Machine-learning estimates, not calculations

{"compound": "cubic Mo₃Si(100)/tetragonal Zr₉S₂(001)", "method": "surrogate r2SCAN+rVV10", "interfacial work of separation [J/m²]": 4.52}
{"compound": "RuAl(110) on Pd2Si(0001) (Fe2P structure)", "method": "surrogate r2SCAN+rVV10", "remark": "this method has passed no lab check, and failed one on pairs that react", "interfacial work of separation [J/m²]": 3.55}
{"compound": "Cmcm YGe3(001) on P-6m2 TaN(10-10)", "method": "surrogate r2SCAN+rVV10", "interfacial work of separation [J/m²]": 1.39}
{"compound": "Fm-3m Au(100) on Pnma YF3(010)", "method": "surrogate r2SCAN+rVV10", "remark": "this method failed a lab check: work of separation", "interfacial work of separation [J/m²]": 0.38}
{"compound": "tetragonal NbPd₃(001)/tetragonal BaCu₂O₂(001)", "method": "surrogate r2SCAN+rVV10", "remark": "this method failed a lab check: work of separation", "interfacial work of separation [J/m²]": 2.83}
{"compound": "orthorhombic AuSn₄(001)/hexagonal MoP(10-10)", "method": "surrogate r2SCAN+rVV10", "interfacial work of separation [J/m²]": 1.29}
{"compound": "La(111) bonded to C-terminated W₂C(110) (ζ-Fe2N type)", "method": "surrogate r2SCAN+rVV10", "remark": "this method has passed no lab check, and failed one on pairs that react", "interfacial work of separation [J/m²]": 3.42}
{"compound": "In(101) bonded to MgTiO₃(10−14) (ilmenite type)", "method": "surrogate r2SCAN+rVV10", "remark": "this method failed a lab check: a work of adhesion's change between two substrates", "interfacial work of separation [J/m²]": 0.47}
{"compound": "hexagonal LiPd(10-10)/tetragonal Gd₂BiO₂(001)", "method": "surrogate r2SCAN+rVV10", "interfacial work of separation [J/m²]": 2.69}
{"compound": "cubic Bi₂Ru₂O₇(110)/cubic SrTl(110)", "method": "surrogate r2SCAN+rVV10", "interfacial work of separation [J/m²]": 2.4}
{"compound": "cubic ThRh₃(110)/cubic BaO(100)", "method": "surrogate r2SCAN+rVV10", "remark": "this method failed a lab check: work of separation", "interfacial work of separation [J/m²]": 1.69}
{"compound": "orthorhombic NiGe(001)/hexagonal FeSn(20-21)", "method": "surrogate r2SCAN+rVV10", "interfacial work of separation [J/m²]": 2.07}
{"compound": "hexagonal CoSn(10-10)/hexagonal Nb₃S₄(11-20)", "method": "surrogate r2SCAN+rVV10", "interfacial work of separation [J/m²]": 1.5}
{"compound": "hexagonal Re(10-10)/orthorhombic BaSiO₃(001)", "method": "surrogate r2SCAN+rVV10", "remark": "this method failed a lab check: work of separation", "interfacial work of separation [J/m²]": 1.51}
{"compound": "cubic FeNi₃(100)/tetragonal MnF₂(100)", "method": "surrogate r2SCAN+rVV10", "remark": "this method failed a lab check: work of separation", "interfacial work of separation [J/m²]": 1.08}
{"compound": "C2/m TaSb2(10-1) on P6/mmm ZrB2(0001)", "method": "surrogate r2SCAN+rVV10", "interfacial work of separation [J/m²]": 2.72}
{"compound": "cubic Ag(111)/cubic VN(100)", "method": "surrogate r2SCAN+rVV10", "interfacial work of separation [J/m²]": 1.3}
{"compound": "cubic YH₂(111)/cubic PrB₆(111)", "method": "surrogate r2SCAN+rVV10", "interfacial work of separation [J/m²]": 1.6}
{"compound": "C2/m TaTe2(20-1) on P4/mmm TiAl(001)", "method": "surrogate r2SCAN+rVV10", "interfacial work of separation [J/m²]": 2.12}
{"compound": "tetragonal NbAs(101)/hexagonal YSi₂(10-11)", "method": "surrogate r2SCAN+rVV10", "interfacial work of separation [J/m²]": 2.02}
{"compound": "cubic PbF₂(110)/tetragonal PrOBr(001)", "method": "surrogate r2SCAN+rVV10", "interfacial work of separation [J/m²]": 0.26}
{"compound": "Pm-3m ErMg(100) on P-1 HfZrO4(001) [baddeleyite (001)]", "method": "surrogate r2SCAN+rVV10", "remark": "this method failed a lab check: work of separation", "interfacial work of separation [J/m²]": 3.08}
{"compound": "Pa-3 PdAs2(110) on Fd-3m LaMg2(110)", "method": "surrogate r2SCAN+rVV10", "interfacial work of separation [J/m²]": 2.98}
{"compound": "orthorhombic BaPd(010)/cubic Ge(100)", "method": "surrogate r2SCAN+rVV10", "remark": "this method failed a lab check: work of separation", "interfacial work of separation [J/m²]": 1.6}
{"compound": "P63/mmc PdTe(0001) on Im-3m Na(110)", "method": "surrogate r2SCAN+rVV10", "interfacial work of separation [J/m²]": 1.27}
{"compound": "hexagonal Zr₅Ge₃(10-10)/tetragonal MgAs₄(100)", "method": "surrogate r2SCAN+rVV10", "remark": "this method failed a lab check: work of separation", "interfacial work of separation [J/m²]": 2.68}
{"compound": "Pb(111) bonded to La-terminated La₂SiO₅(010) (X1 oxyorthosilicate type)", "method": "surrogate r2SCAN+rVV10", "remark": "this method failed a lab check: a work of adhesion's change between two substrates", "interfacial work of separation [J/m²]": 0.59}
{"compound": "tetragonal IrO₂(110)/orthorhombic NbB(001)", "method": "surrogate r2SCAN+rVV10", "interfacial work of separation [J/m²]": 4.17}
{"compound": "orthorhombic CoB(001)/orthorhombic Ta₃N₅(001)", "method": "surrogate r2SCAN+rVV10", "remark": "this method failed a lab check: work of separation", "interfacial work of separation [J/m²]": 2.74}
{"compound": "CuZn(110) bonded to Li-terminated LiAlO₂(101) (γ-LiAlO2 type)", "method": "surrogate r2SCAN+rVV10", "remark": "this method failed a lab check: a work of adhesion's change between two substrates", "interfacial work of separation [J/m²]": 0.69}
{"compound": "tetragonal Ba₂SnO₄(001)/cubic MgO(100)", "method": "surrogate r2SCAN+rVV10", "interfacial work of separation [J/m²]": 0.77}
{"compound": "orthorhombic Nb₃B₄(001)/tetragonal AgYTe₂(100)", "method": "surrogate r2SCAN+rVV10", "remark": "this method failed a lab check: work of separation", "interfacial work of separation [J/m²]": 1.92}